Estimates, from a fitted model

For each compound: ML-estimated energy gap [eV]; ML-estimated enthalpy of formation from the elements [eV/atom]
YP0.2V0.8O4 is 3.68 -3.2
B0.6Ga0.4BiTeO6 is 3.21 -1.6
Y3Nb4Ge2P3O24 is 4.02 -2.9
SbP (antimony monophosphide) is 0.82 -0.04
La8As2S15 is 2.39 -2.0
Sr2HgN2 is 1.29 -0.56
Cs2Dy2Ti3O10 is 3.45 -3.3
Mg0.2Cd1.8H3ClO3 is 4.22 -1.3
Sr5CaFe4Te6S6 is 0.62 -1.3
Pr2NiIr0.92Mo0.08O6 is 0.49 -2.4
N1.9O0.1H8TeCl6 is 3.04 -0.45
NiIn2Se4 is 0.97 -0.56
K2Dy4Ti4SnO17 is 3.48 -3.3
NaMnCr2P4S15 is 1.61 -0.61
PdGa2S4 is 1.79 -0.8
GdCoSnS3 is 0.98 -1.2
AgAl0.7Ga0.3Te2 is 1.85 -0.40
C2/c Cu3NaSi2O6 is 3.28 -2.0
Cd0.96Ca0.04F2 is 6.94 -2.5
Zn2MnGeTe4 is 1.30 -0.42
Gd1.6Lu0.4O3 is 5.45 -3.8
Ba2AlBiS5 is 2.26 -1.6
Ag2LuGaTe4 is 1.03 -0.62
GdNb4S8 is 0.47 -1.5
Nd3Rh3SeO11 is 1.75 -2.2
MoS1.47Se0.53 is 1.81 -0.9
S0.7Cr0.3O3 is 2.46 -1.3
Ba5Pt1.8Sn0.2O9 is 1.96 -2.3
Ba1.99Pb0.01BO3Br is 4.87 -3.0
P21/c MoRu2Se7 is 0.89 -0.49
CsSnNaS3 is 2.82 -1.1
SrTeS2O9 is 4.44 -1.8